{"compound": "Bi6W6O19", "space_group": "R3m", "method": "ML-HSE", "linear birefringence": 0.368}
{"compound": "Cs3Zn3P3H12Br4Cl8", "space_group": "Pnma", "method": "ML-r²SCAN, of the electrons alone, at long wavelengths", "linear birefringence": 0.021}
{"compound": "Zr3TiO8", "space_group": "I-42m", "method": "ML-HSE", "linear birefringence": 0.111}
{"compound": "Sr5Bi2O2", "space_group": "Ima2", "method": "ML-r²SCAN, of the electrons alone, at long wavelengths", "linear birefringence": 0.109}
{"compound": "Er2Te4SO14", "space_group": "P-1", "method": "ML-r²SCAN, of the electrons alone, at long wavelengths", "linear birefringence": 0.145}
{"compound": "Sn2IF3", "space_group": "C2221", "method": "ML-HSE", "linear birefringence": 0.180}
{"compound": "SrZn4NaO7", "space_group": "P1", "method": "ML-HSE", "linear birefringence": 0.202}
{"compound": "Rb6Mg3Ti2Si6Mo6O34", "space_group": "P-1", "method": "ML-HSE", "linear birefringence": 0.388}
{"compound": "BaAl2PdO5", "space_group": "P4/mbm", "method": "ML-r²SCAN", "linear birefringence": 0.085}
{"compound": "Ag2CrO4", "space_group": "I41/a", "method": "ML-r²SCAN", "linear birefringence": 0.069}
{"compound": "NaAlPH", "space_group": "P3m1", "method": "ML-HSE", "linear birefringence": 0.321}
{"compound": "Co3P2H6C3N6O4", "space_group": "P-1", "method": "ML-r²SCAN", "linear birefringence": 0.174}
{"compound": "BaLa4Zr4O15", "space_group": "P3c1", "method": "ML-r²SCAN, of the electrons alone, at long wavelengths", "linear birefringence": 0.054}
{"compound": "CsRb3Na4Er4Ta4O20", "space_group": "P4/nmm", "method": "ML-HSE", "linear birefringence": 0.035}
{"compound": "Pb2BeGe2O7", "space_group": "C2/c", "method": "ML-r²SCAN, of the electrons alone, at long wavelengths", "linear birefringence": 0.057}
{"compound": "Ni2Te3O8", "space_group": "C2/c", "method": "ML-HSE", "linear birefringence": 0.182}
{"compound": "Li5InCl8", "space_group": "P63/mcm", "method": "ML-HSE", "linear birefringence": 0.015}
{"compound": "SrCaMn(PO4)2", "space_group": "P-1", "method": "ML-HSE", "linear birefringence": 0.022}
{"compound": "Ca3NbO5", "space_group": "Cmcm", "method": "ML-HSE06, of the electrons alone, at long wavelengths", "linear birefringence": 0.099}
{"compound": "LuTaSO3", "space_group": "P-1", "method": "ML-r²SCAN", "linear birefringence": 0.186}
{"compound": "Ba7CdTa16O48", "space_group": "Cm", "method": "ML-B3LYP, of the electrons alone, at long wavelengths", "linear birefringence": 0.086}
{"compound": "MgZn2S3", "space_group": "Imm2", "method": "ML-r²SCAN", "linear birefringence": 0.011}
{"compound": "K2RuTe3O12", "space_group": "R-3m", "method": "ML-r²SCANh, of the electrons alone, at long wavelengths", "linear birefringence": 0.163}
{"compound": "FeTaF7", "space_group": "P21/m", "method": "ML-HSE", "linear birefringence": 0.016}
{"compound": "KIn5Te8", "space_group": "C2/m", "method": "ML-r²SCAN", "linear birefringence": 0.344}
{"compound": "Hf3TiMnCl2O14", "space_group": "P21/m", "method": "ML-r²SCAN and HSE06", "linear birefringence": 0.129}
{"compound": "Tl3Cd2NiF9", "space_group": "P1", "method": "ML-HSE", "linear birefringence": 0.016}
{"compound": "Mg2GaSbP4", "space_group": "Pmn21", "method": "ML-HSE", "linear birefringence": 0.133}
{"compound": "Ba2Au2O5", "space_group": "Pna21", "method": "ML-r²SCAN", "linear birefringence": 0.374}
{"compound": "Ba2BeGe2O7", "space_group": "P42/mnm", "method": "ML-r²SCAN, of the electrons alone, at long wavelengths", "linear birefringence": 0.020}
{"compound": "KScSi2O6", "space_group": "R-3", "method": "ML-PBE0, of the electrons alone, at long wavelengths", "linear birefringence": 0.053}
{"compound": "BiGe2F6", "space_group": "C2/c", "method": "ML-HSE", "linear birefringence": 0.117}